Surrogate-model predictions for known or invented materials.

With ML-r2SCAN+rVV10, we obtain for double-layer SnSb2Te4 (remark: this method failed a lab check) a work of adhesion of 0.326 J m-2. Calculations on double-layer V2Se3 with ML-r2SCAN+rVV10 (remark: this method failed a lab check) yield a work of adhesion of 0.344 J m-2. With ML-r2SCAN+rVV10, we obtain for bilayer VTe2 (remark: this method failed a lab check) a work of adhesion of 0.361 J m-2. Calculations on double-layer BiSeCl with ML-r2SCAN+rVV10 (remark: this method failed a lab check) yield a work of adhesion of 0.247 J m-2. With ML-r2SCAN+rVV10, we obtain for double-layer MgIn2Se4 (remark: this method failed a lab check) a work of adhesion of 0.256 J m-2. Calculations on double-layer Cr2O3 with ML-r2SCAN+rVV10 (remark: this method failed a lab check) yield a work of adhesion of 0.397 J m-2. With ML-r2SCAN+rVV10, we obtain for double-layer SnP (remark: this method failed a lab check) a work of adhesion of 0.364 J m-2. With ML-r2SCAN+rVV10, we obtain for bilayer TcTe2 (remark: this method failed a lab check) a work of adhesion of 0.329 J m-2.